Approximate values: calculated results with some random noise added.

The entry for interstitial Pt diffusion in zinc-blende ZnTe (q = 0) records the approximate HSE06 hybrid DFT energy barrier for three-dimensional migration as about 0.57 eV.
Checked the approximate r2SCAN meta-GGA E(solute at interface) − E(solute in bulk Si0.5Ge0.5) for Al in place of Ge or Si at the interface of Si0.5Ge0.5 on Si(001) (0.84×10¹⁴ per cm²) (remark: the alloy is an ordered stand-in) and got 0.07 eV.
With exchange and correlation described by approximate r2SCAN meta-GGA, the rigid work of separation for a-Al2O3 covered by crystalline IrNb (remark: a learned potential made the glass) is about 2.72 J m-2.
At the approximate r2SCAN meta-GGA level, the migration barrier within the (0 0 1) plane for interstitial Pd diffusion in rhombohedral lithium metatantalate (q = 0) (remark: In r2SCAN a form with the displaced host atom further from the guest, or the host further rearranged, lies up to 0.4 eV below the lowest compact form) is about 0.80 eV.
For reference, the approximate r2SCAN+rVV10 with HSE06 band edges electron barrier from Bi2Se3 into LaOBr for a bilayer with lanthanum oxybromide on top of bismuth selenide is 2.95 eV.
Result for the Cl_Se–P_Se complex in 2H-tungsten(IV) selenide (#194), approximate HSE06 hybrid DFT level, association energy (energy cost of separating the pair) for Fermi level at the conduction band minimum: about 0.23 eV.
At the approximate HSE06 hybrid DFT level, the (+/0) thermodynamic transition level above the valence band edge for the Ti_Ga–V_O complex in beta-gallia (#12) is about 2.9 eV.
The approximate HSE06 hybrid DFT result for the metastable (2+/+) thermodynamic transition level below the conduction band edge of the N_O–Si_Zr complex in monoclinic zirconium oxide is 2.8 eV.
Modelling diffusion of Ga-site In via Ga vacancies in zinc-blende gallium(III) phosphide (q = -3) (remark: The r2SCAN search in 216 sites also met a path whose top is at only about 2.1 eV) with approximate r2SCAN meta-GGA, one finds that the maximum E_saddle among steps that move the dopant is 1.30 eV.
Result for C substituting for N at the In0.25Ga0.75N/GaN(0001) heterointerface (2.85 x 10^14 cm^-2), approximate r2SCAN meta-GGA level, E(solute at interface) − E(solute in bulk GaN): about -0.20 eV.
